- I4/mmm Bi2O2Te(103) on Cmc21 Bi2GeO5(100), fit 3: ML-r2SCAN+rVV10 with HSE06 band edges barrier height for electrons going from Bi2GeO5 to Bi2O2Te -0.60 eV